Surrogate-model predictions

According to ML-predicted HSE06, Li at an interstitial site directly beside the O_i defect in monoclinic HfO2 has a complex binding energy with E_F at the host's own trapped hole's level of -0.85 eV.
At the ML-predicted HSE06 level, the Ga_Al-Cl_i complex in α-Al2O3 in R-3c shows a complex binding energy, Ga_Al(0) + Cl_i(0) → Ga_Al–Cl_i(0) of 0.21 eV.
According to ML-predicted HSE06, the Mn interstitial and Si substituting for C on neighbouring sites in 4H-SiC has an energy gain upon Si_C(+1) + Mn_i(+2) → Si_C–Mn_i(+3) of 1.33 eV.